Estimates, from a fitted model

Each compound, then its ML-estimated band gap [electron-volts]
Zn0.94Fe0.06O, 3.32
AlZnSbS, 1.52
C2SeI6 (P21/c, no. 14), 2.16
GeBiSe2Br, 1.12
Cu12Ba4Rb6S13, 2.16
Mg0.75Ca0.25Cl2, 7.35
Mg2.88Be0.12P2, 1.95
Sr0.96Ba0.04SO4, 8.02
HgSAl4P4, 2.05
Zn0.24O0.55Ga0.76P0.45, 2.31
TlAs2BiSe6, 0.97
Cu2ZnSnS2.56Se1.44 (I-4), 1.30
NaEuP2S6, 2.33
KSc0.2In0.8Mo2O8, 3.88
FeDy2PO6, 2.28
GaYMg2Te5, 1.20
LiV0.99P0.01O3, 3.02
Sr0.7Pb0.3S, 2.19
VTiNdS6, 0.62
Ga2K2S5, 2.99
Zn0.93Ni0.07Al2O4, 5.66
BaCu0.1Mn0.9SbF, 0.98
Sr10B3PbBr3O14, 4.07
SnAlCeO4, 2.35